# Output of a DFT surrogate for possibly hypothetical materials

Compound, Symmetry, Functional, Result
C14H11F3N4O2, P-1, ML-r2SCAN+rVV10, hole effective mass 10.8 mₑ
Cs4Tl2Br3Cl3, Cmc21, ML-r2SCAN+rVV10, hole effective mass 1.64 mₑ
Ba2Sn4O7F7, P1, ML-r2SCAN, hole effective mass 9.4 mₑ
Fr2RbYF6, "P-1, triclinic", ML-r2SCAN, hole effective mass 11.7 mₑ
C24H44N2O4, P-1, ML-r2SCAN+rVV10, hole effective mass 13.6 mₑ
Tl2HgMnI6, "P-1, triclinic", ML-r2SCAN+U+rVV10, hole effective mass 0.97 mₑ
Tl3Ac(BO3)2, P-3m1, ML-r2SCAN, hole effective mass 1.66 mₑ
TlPbInBr6, P-31c, ML-r2SCAN+rVV10, hole effective mass 1.07 mₑ
Li2MgSiTe4, "I-42m, tetragonal", ML-r2SCAN+rVV10, hole effective mass 0.79 mₑ
Rb6UO6, R-3, ML-r2SCAN, hole effective mass 7.1 mₑ
Li2TlInSn2Se4S4, Pnma, ML-r2SCAN+rVV10, hole effective mass 1.50 mₑ
Ce5Si3N9, "P-1, triclinic", ML-r2SCAN, hole effective mass 26.3 mₑ
C11H16NO5As, "P21, monoclinic", ML-r2SCAN+rVV10, hole effective mass 9.4 mₑ
Rb2KScBr6, P21/c, ML-r2SCAN+rVV10, hole effective mass 12.1 mₑ
Sr4Sb2O9, "P321, trigonal", ML-r2SCAN, hole effective mass 14.8 mₑ
AcMgReO6, "P312, trigonal", ML-r2SCAN, hole effective mass 2.87 mₑ
GaGeLiO6, P42nm, ML-r2SCAN+U, hole effective mass 2.12 mₑ
Cs2LiCo(CN)6, "P21/c, monoclinic", ML-r2SCAN, hole effective mass 15.1 mₑ
Ca3TeO2, "P-3m1, trigonal", ML-r2SCAN+rVV10, hole effective mass 0.70 mₑ
CsLiS, P4/nmm, ML-r2SCAN+rVV10, hole effective mass 1.54 mₑ
AuSc2NpO8, C2/m, ML-r2SCAN, hole effective mass 2.19 mₑ
K2MoTe4O12, "P-1, triclinic", ML-r2SCAN, hole effective mass 3.8 mₑ
ZnCrSnCl5, "C2/c, monoclinic", ML-r2SCAN+rVV10, hole effective mass 2.19 mₑ
Li2BeI4, "I-42m, tetragonal", ML-r2SCAN+rVV10, hole effective mass 1.84 mₑ
BaTe4O9, "C2/c, monoclinic", "ML-r2SCAN, averaged at 300 K, over all directions", average hole effective mass 2.88 mₑ
Ca2MgMoO6, "P-1, triclinic", ML-r2SCAN+U, hole effective mass 4.2 mₑ
Zn16Cd4Te15Se5, "P21, monoclinic", ML-r2SCAN, hole effective mass 0.65 mₑ
Cu3TaO4, I23, ML-r2SCAN+U, hole effective mass 5.5 mₑ
K3HgF6, "C222, orthorhombic", ML-r2SCAN, hole effective mass 17.1 mₑ
Cs2K3TlF6, C2/m, ML-r2SCAN, hole effective mass 5.3 mₑ
ZnCoO(AsO4), "P212121, orthorhombic", ML-r2SCAN+U, hole effective mass 5.7 mₑ
Zn2TaN3, "Cmc21, orthorhombic", ML-r2SCAN, hole effective mass 1.59 mₑ